Machine-learning estimates, not calculations

Q: What does ML-estimated HSE give for the complex formed by Zr replacing Ga and Lu replacing Ga (Zr$_{Ga}$–Lu$_{Ga}$) in zinc-blende gallium(III) arsenide in F$\bar{4}$3m, no. 216?
A: The E$_{b}$ (positive if bound) for neutral pair from neutral constituents is 0.02 eV.

Q: What does ML-estimated HSE give for the complex formed by Sc replacing Cd and Ga replacing Cd (Sc$_{Cd}$–Ga$_{Cd}$) in sphalerite-type cadmium telluride?
A: The E$_{b}$ (positive if bound) for neutral pair from neutral constituents is -0.21 eV.

Task: estimate the surrogate HSE result for a defect pair of an Ag-on-Be substitution and a B-on-Be substitution in bromellite (BeO) (remark: shallow levels aren't counted).
Answer: ε(0/2-) − E$_{v}$ 7.79 eV

Task: estimate the ML-HSE result for the complex formed by F replacing N and C replacing Ga (F$_{N}$–C$_{Ga}$) in hexagonal gallium(III) nitride.
Answer: E$_{b}$ (positive if bound) for (C$_{Ga}$–F$_{N}$)$^{3+}$ from C$_{Ga}^{+}$ + F$_{N}^{2+}$ 0.68 eV

Task: estimate the ML-predicted HSE result for Ga on O's site next to interstitial Be in monoclinic ZrO2 in P21/c (remark: shallow levels aren't counted).
Answer: ε(0/2-) − E$_{v}$ 4.73 eV

Task: estimate the ML-HSE result for the complex formed by Ni replacing Ga and Al replacing Ga (Ni$_{Ga}$–Al$_{Ga}$) in monoclinic gallium(III) oxide (remark: shallow levels aren't counted).
Answer: ε(0/-) − E$_{v}$ 1.53 eV

Q: What does estimated r²SCAN give for interstitial Pt (Pt$_{i}$) diffusion in Y$_{2}$O$_{3}$ (yttria) in Ia$\bar{3}$, no. 206 (bixbyite, q=+4)?
A: The migration barrier is 1.84 eV.

Task: estimate the ML-HSE result for As on S's site next to interstitial Cr in 2H-WS2 in P63/mmc.
Answer: E$_{b}$ (positive if bound) for (As$_{S}$–Cr$_{i}$)$^{+}$ from As$_{S}^{-}$ + Cr$_{i}^{2+}$ 1.24 eV

Task: estimate the estimated HSE result for the complex formed by Sb replacing Sn and Ge replacing Sn (Sb$_{Sn}$–Ge$_{Sn}$) in rutile stannic oxide in P4$_{2}$/mnm, no. 136.
Answer: E$_{b}$ (positive if bound) for p-type limit, E$_{F}$ = E$_{v}$ -0.28 eV

Q: What does estimated HSE give for Cu on In's site next to Zn on Ga's site in CuAu-I ordered InGaAs2 in P-4m2 (an ordered alloy)?
A: The E$_{b}$ (positive if bound) for (Cu$_{In}$–Zn$_{Ga}$)$^{2-}$ from Cu$_{In}^{-}$ + Zn$_{Ga}^{-}$ is -0.18 eV.

Q: What does ML-HSE give for La on Mo's site next to Si on Mo's site in 2H-MoS2 in P63/mmc (remark: shallow levels aren't counted)?
A: The E$_{c}$ − ε(-/2-) is 0.56 eV.

Task: estimate the surrogate HSE result for the complex formed by Na in an interstitial position and Sc replacing Ge (Na$_{i}$–Sc$_{Ge}$) in rutile germania.
Answer: E$_{b}$ (positive if bound) for (Sc$_{Ge}$–Na$_{i}$)$^{0}$ from Sc$_{Ge}^{-}$ + Na$_{i}^{+}$ 0.57 eV

Task: estimate the surrogate r²SCAN result for diffusion of the Se$_{O}$-V$_{O}$ complex in HfSiO$_{4}$ (hafnium orthosilicate) in I4$_{1}$/amd, no. 141 (zircon-type, q=0).
Answer: migration barrier 4.26 eV

Task: estimate the estimated HSE result for the complex formed by Cu replacing Ga and Cd replacing Ga (Cu$_{Ga}$–Cd$_{Ga}$) in zinc-blende gallium(III) phosphide in F$\bar{4}$3m, no. 216.
Answer: E$_{b}$ (positive if bound) for E$_{F}$ = E$_{v}$ + E$_{g}$/2 -0.52 eV

Q: What does ML-estimated r²SCAN give for interstitial Pt (Pt$_{i}$) diffusion in SiO$_{2}$ (silicon dioxide) in P3$_{2}$21, no. 154 (α-quartz, q=+1)?
A: The migration barrier is 0.58 eV.

Q: What does estimated HSE give for the complex formed by Cu replacing C and As replacing C (Cu$_{C}$–As$_{C}$) in 4H-silicon carbide?
A: The E$_{b}$ (positive if bound) for neutral pair from neutral constituents is 2.43 eV.

Q: What does ML-estimated HSE give for the complex formed by H in an interstitial position and P replacing F (H$_{i}$–P$_{F}$) in cubic calcium fluoride?
A: The E$_{b}$ (positive if bound) for (P$_{F}$–H$_{i}$)$^{+}$ from P$_{F}^{0}$ + H$_{i}^{+}$ is 1.75 eV.

Task: estimate the estimated HSE result for the complex formed by Zn replacing Al and Ni replacing Al (Zn$_{Al}$–Ni$_{Al}$) in B3 aluminum arsenide (remark: shallow levels aren't counted).
Answer: E$_{c}$ − ε(0/-) 1.73 eV

Task: estimate the estimated HSE result for the complex formed by Co in an interstitial position and a lattice vacancy (Co$_{i}$–V$_{Si}$) in silicon-I.
Answer: E$_{b}$ (positive if bound) for neutral pair from neutral constituents 2.11 eV

Q: What does surrogate HSE give for interstitial Co next to interstitial Fe in monoclinic HfO2 in P21/c?
A: The E$_{b}$ (positive if bound) for (Co$_{i}$–Fe$_{i}$)$^{0}$ from Co$_{i}^{0}$ + Fe$_{i}^{0}$ is 0.43 eV.

Task: estimate the surrogate HSE result for Ba on Si's site next to a vacancy of N in beta-Si3N4 in P63/m.
Answer: E$_{b}$ (positive if bound) for (Ba$_{Si}$–V$_{N}$)$^{3+}$ from Ba$_{Si}^{0}$ + V$_{N}^{3+}$ 4.15 eV

Q: What does ML-estimated r²SCAN give for interstitial Br (Br$_{i}$) diffusion in SnO (stannous oxide) in P4/nmm, no. 129 (tetragonal, q=-1)?
A: The migration barrier is 0.37 eV.

Task: estimate the ML-predicted HSE result for the complex formed by F in an interstitial position and C replacing O (F$_{i}$–C$_{O}$) in HfZrO$_{4}$ (HZO) in Pc, no. 7 (an ordered alloy) (remark: shallow levels aren't counted).
Answer: ε(4+/3+) − E$_{v}$ 1.97 eV

Q: What does ML-estimated r²SCAN give for interstitial Sb (Sb$_{i}$) diffusion in ZrSiO$_{4}$ (zirconium orthosilicate) in I4$_{1}$/amd, no. 141 (zircon-type, q=+5)?
A: The migration barrier is 1.99 eV.

Task: estimate the estimated HSE result for the complex formed by Cl in an interstitial position and substitutional B (Cl$_{i}$–B$_{Ge}$) in diamond-cubic germanium.
Answer: E$_{b}$ (positive if bound) for E$_{F}$ = E$_{v}$ + E$_{g}$/2 0.67 eV

Q: What does ML-r²SCAN give for interstitial Ta (Ta$_{i}$) diffusion in InGaZnO$_{4}$ (IGZO) in P2/m, no. 10 (ordered crystalline, q=+3)?
A: The migration barrier is 1.11 eV.

Q: What does estimated HSE give for S on O's site next to interstitial N in θ-Al2O3 in C2/m?
A: The E$_{b}$ (positive if bound) for (S$_{O}$–N$_{i}$)$^{-}$ from S$_{O}^{0}$ + N$_{i}^{-}$ is 0.11 eV.

Task: estimate the estimated HSE result for the complex formed by C in an interstitial position and W replacing Zn (C$_{i}$–W$_{Zn}$) in sphalerite (zinc sulphide) (remark: shallow levels aren't counted).
Answer: ε(+/0) − E$_{v}$ 1.57 eV

Task: estimate the ML-estimated HSE result for the complex formed by F in an interstitial position and C replacing Ge (F$_{i}$–C$_{Ge}$) in zinc-blende SiGe (an ordered alloy).
Answer: E$_{b}$ (positive if bound) for (C$_{Ge}$–F$_{i}$)$^{+}$ from C$_{Ge}^{0}$ + F$_{i}^{+}$ 0.46 eV

Q: What does ML-estimated HSE give for the complex formed by Co in an interstitial position and S replacing O (Co$_{i}$–S$_{O}$) in bixbyite indium(III) oxide in Ia$\bar{3}$, no. 206?
A: The E$_{b}$ (positive if bound) for (S$_{O}$–Co$_{i}$)$^{7+}$ from S$_{O}^{4+}$ + Co$_{i}^{3+}$ is -2.85 eV.

Q: What does ML-estimated r²SCAN give for Cu migration by the interstitial mechanism in La2O3 in P-3m1 (hexagonal, charge -1)?
A: The migration barrier is 0.82 eV.

Q: What does surrogate HSE give for the complex formed by Cr in an interstitial position and Sr replacing Zn (Cr$_{i}$–Sr$_{Zn}$) in zinc-blende ZnTe?
A: The E$_{b}$ (positive if bound) for neutral pair from neutral constituents is 0.16 eV.